# Machine-learning estimates for materials that may not exist (not first-principles results)

1. amorphous As36Si20Se44: ML-r2SCAN+D3 (remark: a learned potential made the glass) estimated band gap E_g excluding band-tail states 1.85 eV